Within ML-r²SCAN, MgSb2 [I4122] is found to have an electronic permittivity of 13.
Within ML-HSE06, Ge24Te16Se60 glass (remark: a learned potential made the glass) is found to have a predicted gap without tail states of 2.1 eV.
PtBi10CoGa2In2 [P-3m1] was studied in ML-HSE06+D3, where its formation energy equals 0.0 eV/atom.
ZnAl3ZrN5 [P21] was studied in ML-r²SCAN (remark: without LO-TO splitting), where its highest zone-center phonon equals 807 cm-1.
Within ML-r²SCAN, Hf3Zr3OGa2 [F-43m] is found to have a plasma frequency of 2.3 eV.
NbYO3 [Pnma] was studied in ML-PBEsol+U (remark: without LO-TO splitting), where its highest zone-center phonon equals 663 cm-1.
Within ML-r²SCAN, Ru2TaSc [P4/mmm] is found to have a bulk modulus of 211 GPa.
Within ML-r2SCANh, CsTh6C2N4F21 [C2/m] is found to have an electronic permittivity of 2.6.
Within an ML model of the study of a defect (r2SCAN+rVV10, against HSE06's band edges), interstitial Mn in Cu2HgSnTeSe3 [Cm] (remark: further charges may be stable) is found to have a defect's formation energy in mid-gap, under the growth that favours it of 1.2 eV.
52.2Al2O3-21.7Y2O3-26.1SiO2 glass (mol%) was studied in ML-r²SCAN (remark: a learned potential made the glass), where its predicted gap with tail states equals 4.4 eV.
Within ML-r²SCAN, the Ta3Sn/diamond(111) interface is found to have an interface energy of 3.1 J/m².
Within ML-HSE06, MoZrNi2O6 [C2/m] is found to have a predicted band gap of 1.6 eV.
Within ML-r²SCAN, CdSe2O7 [P21/c] is found to have a hole mass of 10 m_e.
Within ML-HSE06 + SOC, In0.9375Al0.0625As0.9375Sb0.0625/InAsP (P content 18.75%), coherently strained to (001)-oriented In0.375Ga0.625As (remark: this method failed a lab check) is found to have an electron barrier from the first layer into the second of 0.0 eV.
Within ML-r²SCAN, an isolated Ti solute atom in Pt (platinum) is found to have a heat of solution from its element of -4.1 eV.
amorphous Ge32Si7As61 was studied in ML-HSE06 (remark: a learned potential made the glass), where its predicted gap without tail states equals 1.7 eV.
Co and Nb on each other's sites in Nb14Co7Bi2Pd [P21212] (charge: 0) was studied in ML-r²SCAN, where its energy to exchange two nearby atoms equals 0.7 eV.
Within ML-r²SCAN, Sc2SiB2 [Pmmn] is found to have a formation energy of -0.7 eV/atom.
Within ML-r2SCAN with HSE06 band edges, a vacant oxygen site (Va_O) in Rh2Al2Ti2Ba5O16 [Cmcm] (growth conditions giving the lowest defect formation energy) (remark: further charges may be stable) is found to have a formation energy with Fermi level in mid gap of 0.9 eV.
Within ML-r²SCAN, the (100) surface of TcMo2B2 [P4/mbm] is found to have a surface energy of 3.3 J/m2.
A pair of Cu_Fe and Fe_Cu antisite defects in stannite-type FeCu2GeSe4 (charge: 0) was studied in ML-r²SCAN, where its energy to exchange two nearby atoms equals 0.2 eV.
Within ML-r²SCAN, Rh2Pt3Ni4Y4Sr [P-3] is found to have a shear modulus of 39 GPa.
Within ML-r²SCAN, Fe72Co17Ta11 glass (remark: a learned potential made the glass) is found to have a formation energy of 0.1 eV/atom.
GaInZnTe3S [P1] was studied in ML-r2SCAN and r2SCAN+rVV10, where its electronic permittivity equals 8.
Within ML-r2SCAN+U, K2MoO4 (potassium molybdate) [Fd-3m] is found to have a hole mass of 8 m_e.
Ti3N [R-3] was studied in ML-r²SCAN, where its shear modulus equals 86 GPa.
Within ML-r2SCAN, quasi-harmonic to first order, Zr6CON [P4_2nm] is found to have a mean linear thermal expansion at 300 K by r2SCAN of 6 10⁻⁶/K.
Within ML-r2SCAN+rVV10, Sb34H22N4O8 [P-1] is found to have a hole mass of 0.9 m_e.
BiOBr monolayer on an Al(110) electrode was studied in ML-r2SCAN+rVV10 with HSE06 band edges (remark: this method failed a lab check), where its electron barrier equals -0.5 eV.
Within ML-HSE06, PdCdCs2Cl6 [C222_1] is found to have a predicted band gap of 2.9 eV.
Within ML-r2SCAN with HSE06 band edges, Ni on Mg's site in MgVO4·H2O [C2/c] (remark: further charges may be stable) is found to have a transition level above valence band (0/-1) of 4.2 eV.
TcSeO6F [P2_1/c] was studied in ML-r2SCAN+rVV10, where its hole mass equals 10 m_e.